None of the values below was calculated or measured; each is a machine-learned estimate of what the named method would yield. Some random noise has been added.

With the surrogate r2SCAN functional, the best-site segregation energy for Au at an interstitial site where Na meets Si(001) (remark: an idealized interface) works out to -3.1 eV.
With surrogate r2SCAN+rVV10, the relaxed work of separation for In(101) bonded to β-gallia-type Al2O3(100) with O at 2.3 atoms per nm² in between (remark: this method failed a lab check: a work of adhesion's change between two substrates) is 0.58 J/m².
For a system consisting of interstitial Mn next to substitutional Mg on the Ge site in germanium (remark: all defects neutral), the surrogate HSE06 pair binding energy is 2.08 eV.
For the relaxed separation energy per unit area for the Pt(001)/GaPO4(01-12) (berlinite structure) stack with 6.7 atoms of Al per square nanometre between the layers (remark: not checked against measurements), the surrogate r2SCAN value is 1.1 J/m2.
What does surrogate HSE06 give for the pair binding energy (neutral charge states, negative if unbound) of substitutional Au on the Al site next to Te on the O sublattice in θ-Al2O3? 1.9 eV.
Modelling the interface between Cu(111) and corundum-type In2O3(01-12) containing B impurities at 7.1e14 cm⁻² (remark: this method failed a lab check: a work of adhesion's change between two substrates) with surrogate r2SCAN+rVV10, one finds that the film-substrate work of separation (including relaxation, with the impurity remaining on the surface where it is more stable) is 2.2 J/m².
According to surrogate HSE06, the binding energy (separated minus paired, all defects neutral) for the nearest-neighbour pair of Sc at a site normally held by Ca and the Br-on-F substitution in CaF2 (Fm-3m) equals about -0.27 eV.
The table lists the surrogate r2SCAN interface segregation energy (referenced to the dopant inside the semiconductor, negative if the best interface site attracts it) for an interstitial Na atom where RhSi meets Si(001) (remark: an idealized interface) as -2.45 eV.
With the surrogate HSE06 functional, the binding energy for the nearest-neighbour configuration of W at a site normally held by Ge and one Fe atom in place of a host Ge atom in SiGe (remark: all defects neutral) works out to 0.9 eV.
Here the pair binding energy (neutral charge states, negative if unbound) for As substituting for O with a single Pt atom replacing Ti as its nearest neighbour in TiO2 (P42/mnm) is given by surrogate HSE06 as about 1.1 eV.
At the surrogate HSE06 level, the neutral-interstitial binding energy for a single N interstitial attached to a vacancy with two C on neighbouring lattice sites in silicon is 2.9 eV.
Evaluating the total vacancy-dopant binding energy for a vacancy with one Ga and one In on neighbouring lattice sites in Ge (remark: all defects neutral) with surrogate HSE06 gives about 1.8 eV.
